Task: estimate the ML-HSE06+SOC result for In0.875Ga0.125As0.4375P0.5625/In0.625Al0.3125Ga0.0625As on ZnTe(001) (remark: this method failed a lab check).
Answer: barrier height for holes going from In0.875Ga0.125As0.4375P0.5625 to In0.625Al0.3125Ga0.0625As -0.03 eV